Surrogate-model predictions

Task: estimate the ML-estimated r2SCAN+rVV10 result for cubic Ni3Ge(111) deposited on CsCl-type TbZn(100).
Answer: work of separation per unit area 3.44 J m⁻²

Task: estimate the ML-estimated r2SCAN+rVV10 result for Pm-3m PdCu3(110) on R-3c LaAlO3(01-12) (remark: this method failed a lab check: work of separation).
Answer: work of separation per unit area 1.42 J m⁻²

Q: What does ML-estimated r2SCAN+rVV10 give for orthorhombic BaPd(010) deposited on orthorhombic VB(010)?
A: The work of separation per unit area is 1.67 J m⁻².

Task: estimate the ML-estimated r2SCAN+rVV10 result for hexagonal WB2(0001) deposited on trigonal Ge2As2Te5(0001) (remark: this method failed a lab check: work of separation).
Answer: work of separation per unit area 2.17 J m⁻²

Task: estimate the ML-estimated r2SCAN+rVV10 result for P4/nmm WO3(001) on I-4 ZnGa2Te4(100).
Answer: work of separation per unit area 0.24 J m⁻²

Task: estimate the ML-estimated r2SCAN+rVV10 result for rhombohedral KErS2(0001) deposited on InSe(0001) [P-6m2].
Answer: work of separation per unit area 0.24 J m⁻²

Task: estimate the ML-estimated r2SCAN+rVV10 result for cubic CoAl(100) deposited on NaCl-type HoS(100).
Answer: work of separation per unit area 3.08 J m⁻²

Task: estimate the ML-estimated r2SCAN+rVV10 result for orthorhombic CaAg(001) deposited on orthorhombic TaNi3(100).
Answer: work of separation per unit area 2.5 J m⁻²

Q: What does ML-estimated r2SCAN+rVV10 give for cubic YP(100) deposited on rhombohedral Ba2NF(10-14) (remark: this method failed a lab check: work of separation)?
A: The work of separation per unit area is 1.28 J m⁻².

Task: estimate the ML-estimated r2SCAN+rVV10 result for cubic MgAu(111) deposited on hexagonal Sc5Si3(0001).
Answer: work of separation per unit area 2.8 J m⁻²

Task: estimate the ML-estimated r2SCAN+rVV10 result for tetragonal AlGaAs2(001) [zincblende (100)] deposited on tetragonal LaOF(001).
Answer: work of separation per unit area 0.94 J m⁻²

Q: What does ML-estimated r2SCAN+rVV10 give for hexagonal Cd(10-10) deposited on chalcopyrite MgGeAs2(100) (remark: this method failed a lab check: work of separation)?
A: The work of separation per unit area is 1.05 J m⁻².